# Predictions of a model fitted to DFT for real and hypothetical materials (not first-principles results)

According to ML-r2SCAN+rVV10, TiN(001) on HfSiO4(101) (zircon structure) (remark: this method failed a lab check) has a work of separation of 1.28 J m⁻². According to ML-r2SCAN+rVV10, Cu(111) on YB2(10−11) (aluminium diboride structure) (remark: this method failed a lab check) has a work of separation of 2.79 J m⁻².